Approximate values: calculated results with some random noise added.

Our approximate HSE06 estimate of the complex binding energy for n-type limit, EF = Ec (positive means attraction) for the Al(Zn)–Va(Te) complex in ZnTe (remark: the host may rearrange around Al_Zn–v_Te(-1); Al_Zn–v_Te can rearrange into a lower defect; v_Te can rearrange into a lower defect) is 1.7 eV.
Our approximate HSE06 estimate of the complex binding energy for (Va(C)-Va(C))⁰ formed from Va(C)⁰ + Va(C)⁰ (positive means attraction) for the Va(C)–Va(C) complex in 4H-SiC is about 1.5 eV.
The approximate r2SCAN complex binding energy for (C(O)-Cuᵢ)⁰ formed from C(O)⁻ + Cuᵢ⁺ (positive means attraction) for the C(O)–Cuᵢ complex in monoclinic HfO₂ (P2₁/c) (remark: a level of C_O–Cu_i may be missing) is 1.69 eV.
Checked the approximate HSE06 complex binding energy for n-type limit, EF = Ec (positive means attraction) for the Ag(Zn)–Va(S) complex in zinc-blende ZnS (F-43m) and got about 0.99 eV.
We consider As on C's site next to Be on C's site in C (Fd-3m), for which the approximate HSE06 complex binding energy for (As(C)-Be(C))⁰ formed from As(C)⁺ + Be(C)⁻ (positive means attraction) is 2.26 eV.
As for La on Hf's site next to Si on Hf's site in HfZrO4 (Pc, an ordered alloy) (remark: La_Hf–Si_Hf(-1) can rearrange into a lower defect), the complex binding energy for (La(Hf)-Si(Hf))⁻ formed from La(Hf)⁻ + Si(Hf)⁰ (positive means attraction) with approximate r2SCAN comes out at 0.4 eV.
